Crystal & Space group & System & Functional & Remark & Result \\
\hline
Ga2LiAsSe2 & I-4m2 & - & ML-HSE06 & - & predicted E_g 1.85 eV \\
AgZnBSe3 & I212121 & (110) surface & ML-r²SCAN+rVV10 & - & ionization potential (IP) 5.72 eV \\
CuGa2Al6Ba3S16 & Pm & - & ML-r2SCAN & - & CBM effective mass 9.1 m_e \\
LiCl(100) on an orthorhombic BaTiO3(100) substrate & - & - & ML-r²SCAN+rVV10 with HSE06 band edges & - & barrier height for holes going from LiCl to BaTiO3 0.11 eV \\
non-crystalline Ge42Sb16Sn11Te31 & - & - & ML-r²SCAN with HSE06's shift & a learned potential made the glass; this method failed a lab check & predicted Tauc bandgap E_g 0.27 eV \\
Be2TeSe & I-42d & Li dopant on a Be site (LiBe) & ML-HSE06 & further charges may be stable & E(0/−) - E_VBM 0.33 eV \\
Tc2HfPa(100) surface & Fm-3m & - & ML-r²SCAN+rVV10 & - & surface formation energy 2.32 J/m^2 \\
amorphous Si88Al6Ta6 oxynitride with 30% N & - & - & ML-r2SCAN & a learned potential made the glass & form. energy -2.26 eV atom⁻¹ \\
Ga2NP & R3m & Cr on Ga's site, in the growth that favours it most & ML-r²SCAN with HSE06 band edges & further charges may be stable & formation energy (E_F = E_g/2) 1.42 eV \\
ZrNi3 on Ga2AsP(001) & - & - & ML-r²SCAN with HSE06 band edges & this method failed a lab check & electron injection barrier 0.95 eV \\
AlB15Se16 & P-3 & Fe on Al's site & an ML model of the study of a defect (r²SCAN+rVV10, against HSE06's band edges) & further charges may be stable & defect formation enthalpy at mid-gap E_F under the growth conditions most favourable to the defect 0.42 eV \\
NbGa3(112)/Si(110), coincidence cell 2 & - & - & ML-r²SCAN+rVV10 & this method failed a lab check & separation work 2.28 J/m^2 \\
ZnPt2Au & P4/mmm & - & ML-r2SCAN & - & ħω_p 6.94 eV \\
MnTi & Fd-3m & - & ML-r2SCAN & - & average linear thermal expansivity at T = 300 K 10.7 ×10⁻⁶ K⁻¹ \\
MgSi2C2 & R-3m & at a temperature of 300 K & ML-r2SCAN & - & lattice thermal conductivity κ_l in the absence of isotopic disorder 58 W/m-K \\
Hg0.6875Zn0.1875Cd0.125S0.0625Te0.9375/CdTe interface on a (001) CdTe substrate & - & - & ML-HSE06 + SOC & this method failed a lab check & barrier height for electrons going from Hg0.6875Zn0.1875Cd0.125S0.0625Te0.9375 to CdTe 0.82 eV \\
Mg2Mn9BiW4O24 & P-1 & - & ML-r²SCAN+U and HSE06 & - & ε(0) 25.9 \\
non-crystalline B9Cr21Fe63Se7 & - & - & ML-r2SCAN & a learned potential made the glass & mass density ρ_m 7.09 g/cc \\
CuKRbAs(001) surface & P21/m & from the bulk band edges & ML-r²SCAN+rVV10 & - & ionization potential (IP) 1.72 eV \\
GaScTeO6 & P-31c & O vacancy defect (VO) & ML-r²SCAN with HSE06 band edges & further charges may be stable & E(+/0) - E_VBM 2.22 eV \\
IrSc2Se(01-12) surface & R3m & - & ML-r²SCAN+rVV10 & - & E_vac − E_F 3.87 eV \\
IrZr3As & Cmcm & neutral As vacancy defect (VAs), As-rich & ML-r2SCAN & - & E_f 4.29 eV \\
amorphous Si67Sc33 oxide & - & - & ML-HSE06 & a learned potential made the glass & predicted E_g (with band tails) 5.62 eV \\
amorphous Nb0.8Sn0.2O1.6 on GaN & - & - & ML-r²SCAN with hybrid band edges & a learned potential made the glass; this method failed a lab check & conduction-edge offset (Nb0.8Sn0.2O1.6 minus GaN) 0.57 eV \\